Output of a DFT surrogate:

ML-r2SCAN+rVV10 with HSE06 band edges predicts that As vacancy in As4Se9 [Pca21] (remark: further charges may be stable) has a (−1/0) defect level above the top of the valence band of 0.93 eV. ML-r2SCAN+rVV10 predicts that In2ThCl6 [P21/c] (remark: without LO-TO splitting) has a highest Γ-point phonon frequency of 282 cm^-1. ML-r2SCAN+rVV10 predicts that CoAl(110) on Ti-ended Ti5Si3(10−11) (Mn5Si3 structure) (remark: this method failed a lab check) has a work of separation of 3.53 J/m². ML-r2SCAN+rVV10 with HSE06 band edges predicts that L12-ordered CuAu₃(100) on rhombohedral KLaO₂(101̄4) (remark: this method failed a lab check) has a φBn of 2.59 eV. ML-r2SCAN+U predicts that Cr3O8 [P42/mcm] has a hole effective mass of 9.6 m₀. ML-r2SCAN+rVV10 with HSE06 band edges predicts that ZnF₂(100) with an Ir(111) overlayer has a φBn of 2.29 eV. ML-HSE06 + SOC predicts that Al0.1875Ga0.8125As/Al0.6875Ga0.3125As0.625Sb0.375 on GaAs(001) (remark: this method failed a lab check) has a VBO (Al₀.₁₈₇₅Ga₀.₈₁₂₅As − Al₀.₆₈₇₅Ga₀.₃₁₂₅As₀.₆₂₅Sb₀.₃₇₅) of -0.37 eV. ML-LDA gives Nb₂N (111) [No. 58] a specific surface energy of 2.85 J/m². an ML model of the study of adsorption in HSE06 (starting from r2SCAN's structures) predicts that MgInAlS₄ (001) [No. 91] has a hydrogen adsorption energy calculated with the HSE06 hybrid functional of 0.42 eV. ML-r2SCAN+rVV10 predicts that KBaAtH₃Pt [No. 22] has a formation energy of -0.76 eV atom⁻¹. ML-r2SCAN with HSE06 band edges predicts that a Mo_{Si} center in Zn₂Si₂AsP₃ [No. 5] (in the growth environment that most promotes this defect) (remark: further charges may be stable) has a ΔHf (EF = E_VBM + Eg/2) of 2.38 eV. ML-HSE06 + SOC predicts that Si₁₋ₓGeₓ (x = 0.53125)/GaAs grown on GaAs(110) (remark: this method failed a lab check) has a VBO (Si₀.₄₆₈₇₅Ge₀.₅₃₁₂₅ − GaAs) of 0.27 eV. ML-r2SCAN predicts that Ag₂Sr₃F₈ [No. 46] has a bulk modulus B0 of 59 GPa. ML-r2SCAN gives Rb₂PdTi₃O₁₂ [No. 12] a CBM effective mass of 4.0 m₀. ML-r2SCAN+rVV10 on a learned potential's paths predicts that zinc vacancy migration in ordered Cd₀.₂₅Zn₀.₇₅S [No. 215] (ion charge: 2, path: the easiest) has a diffusion barrier of 1.24 eV. ML-r2SCAN+rVV10 predicts that Be₂BrF₃ [No. 2] has a hole effective mass of 3.2 m₀. ML-HSE06 gives RbCaCl₃ (011̄2) [No. 167] (from the bulk band edges) a VBM depth below vacuum of 7.73 eV. ML-r2SCAN predicts that ScSe₂Sb [No. 166] has a predicted energy gap of 0.00 eV. ML-r2SCAN+rVV10 gives InSbTe [No. 166] a shear modulus of elasticity of 13.7 GPa. ML-r2SCAN gives a V_{O}× center in hexagonal Cd(OH)₂ (oxygen-rich environment) an E_f of 3.20 eV. ML-r2SCAN+rVV10 gives CaMg₂Te₃ [No. 62] a bulk modulus B0 of 33.8 GPa. ML-r2SCAN predicts that a V_{O}× center in In₂Zn₄ThO₄S₅ [No. 115] (oxygen-rich environment) has an E_f of 5.16 eV. ML-r2SCAN+rVV10 gives Cu₃Ga₂Se₄ [No. 141] a bulk modulus B0 of 71 GPa. ML-r2SCAN+rVV10 predicts that Fm-3m TiC(100) on P42/nmc ZrO2(100), fit 2 (remark: this method failed a lab check) has a work of separation of 1.28 J/m². ML-r2SCAN+rVV10 predicts that single-layer PdS₂ supported on RuO₂(110) has an unrelaxed separation energy per unit area of 0.50 J/m². ML-r2SCAN gives a neutral Zn vacancy in MgZn4S5 [Cmc21] (Zn-rich) an E_f of 4.80 eV. ML-r2SCAN gives NbNi₃Ga₂ [No. 123] a formation energy of -0.34 eV atom⁻¹. ML-r2SCAN predicts that LaNi₄Cu [No. 65] has a ħω_p of 3.62 eV. ML-r2SCAN+rVV10 predicts that CaCrCuAs₂ [No. 119] (remark: without LO-TO splitting) has a highest Γ-point phonon frequency of 271 cm^-1. an ML model of the study of adsorption in HSE06+D4 (starting from r2SCAN's structures) gives ordered In₀.₅Al₀.₅As (112̄0) [No. 160] an E_ads of NH₃ (HSE06+D4) of -1.33 eV. ML-r2SCAN+rVV10 gives Mg₃WN₄ (110) [No. 31] a VBM depth below vacuum of 4.91 eV. ML-r2SCAN+rVV10 with HSE06 band edges predicts that Pa-3 MgTe2(110) on Cmc21 Ca3Ti2O7(100) has a VBO (MgTe₂ − Ca₃Ti₂O₇) of 2.30 eV.